These calculated values have been blurred a little, so none is exact

We ran approximate HSE06 on substitutional magnesium on the silicon sublattice next to nitrogen substituting for carbon in 4H-SiC and found that its Fermi-level-dependent binding energy at the conduction band's bottom is 1.93 eV.

When the Be_Ga-Fe_Ga pair in β-Ga2O3 is calculated with approximate HSE06, the binding energy (positive if they attract) (Fermi level at mid-gap) is 0.11 eV.

When Al on Si's site next to B on Si's site in hafnon (HfSiO4) is calculated with approximate HSE06 (remark: the host may rearrange around Al_Si–B_Si(+1); Al_Si–B_Si can rearrange into a lower defect), the complex binding energy with E_F at the valence band's top is 0.41 eV.

We ran approximate HSE06 on a vacancy on the La sublattice in the first coordination shell of a single Ge atom replacing La in hexagonal La2O3 [P-3m1] (remark: the host may rearrange around Ge_La–v_La(-4); Ge_La–v_La(-4) may not be converged; Ge_La–v_La can rearrange into a lower defect) and found that its pair binding energy (Ge_La(-1) + v_La(-3) → Ge_La–v_La(-4)) is 0.75 eV.

We ran approximate HSE06 on an O interstitial beside an O atom at an interstitial site in bixbyite In2O3 [Ia-3] and found that its binding energy of the pair in charge state +2 is 0.52 eV.

We ran approximate HSE06 on the nearest-neighbour configuration of Ca at a site normally held by Al and the C-on-Al substitution in α-Al2O3 (remark: the host may rearrange around C_Al–Ca_Al(+2)) and found that its stabilization energy of the pair in C_Al(+1) + Ca_Al(+1) → C_Al–Ca_Al(+2) is 1.24 eV.

We ran approximate HSE06 on a nearest-neighbor pair of a vacant Zr site and a V_O vacancy in HfZrO4 [Pc] (an ordered alloy) (remark: v_Zr can rearrange into a lower defect) and found that its binding energy (positive if they attract) (v_O(+2) + v_Zr(-4) → v_O–v_Zr(-2)) is 3.21 eV.

We ran approximate HSE06 on the nearest-neighbour configuration of the Hf_Ge substitutional defect and the V_O defect in alpha-quartz GeO2 [P3121] and found that its E_B (neutral) is -0.24 eV.

When tungsten in place of one indium atom beside nitrogen replacing an oxygen atom in InGaZnO4 [P2/m] (an ordered alloy) is calculated with approximate HSE06 (remark: N_O–W_In(+7) has rearranged away from the named sites; N_O–W_In(+7) may not be converged; N_O(+5) may not be converged; W_In(+3) may not be converged), the equilibrium binding energy at the valence band's top is -2.56 eV.

We ran approximate HSE06 on substitutional Fe on the Ga site adjacent to Be at an interstitial site in wurtzite GaN and found that its complex binding energy, Fe_Ga(-1) + Be_i(+2) → Fe_Ga–Be_i(+1) is 1.9 eV.

When a Sb_Si substitution paired with substitutional Se on the Si sublattice in silicon is calculated with approximate HSE06, the binding energy in the neutral charge state is 1.11 eV.

When N in place of one O atom paired with a H_i interstitial in alpha-quartz SiO2 [P3221] is calculated with approximate HSE06, the binding energy (positive if they attract) (between neutral defects) is 5.24 eV.

We ran approximate HSE06 on Sr on Zr's site next to interstitial H in monoclinic ZrO2 [P21/c] (remark: the host may rearrange around Sr_Zr(0)) and found that its binding energy, neutral complex from neutral partners is 3.71 eV.

When Al on B's site next to N on B's site in hexagonal BN is calculated with approximate HSE06 (remark: some electrons of Al_B–N_B(-2) may be the host's own; the host may rearrange around Al_B–N_B(-2); some electrons of Al_B(-2) may be the host's own), the binding energy (positive if they attract) (Al_B(-2) + N_B(0) → Al_B–N_B(-2)) is 0.07 eV.

We ran approximate HSE06 on a nearest-neighbor pair of Na in place of one Sr atom and Al at a Ti site in tetragonal SrTiO3 (remark: sensitive to the host's soft mode; the perfect host can distort, which the reference lacks; the host may rearrange around Al_Ti–Na_Sr(0)) and found that its binding energy (positive if they attract) (between neutral defects) is 0.49 eV.

When magnesium at an aluminum site beside substitutional magnesium on the aluminum sublattice in rhombohedral LaAlO3 is calculated with approximate HSE06 (remark: the host may rearrange around Mg_Al–Mg_Al(+1)), the binding energy associated with Mg_Al(0) + Mg_Al(+1) → Mg_Al–Mg_Al(+1) is 0.5 eV.